PbAt2 (R-3m), point defect Pb_i, in the growth environment that most promotes this defect by ML-r²SCAN+rVV10 with HSE06 band edges (remark: further charges may be stable) → defect formation energy at mid-gap 0.79 eV
Na2GeO3 (Cc) by ML-r2SCAN → effective mass of holes 7.7 m_e
W(110) on TiO2-ended SrTiO3(001) (cubic perovskite structure) by ML-r²SCAN+rVV10 (remark: this method failed a lab check) → work of separation W_sep 2.30 J m-2
BeTlZnPH2Se4 (P21/m) by ML-HSE06 → electronic dielectric constant 5.82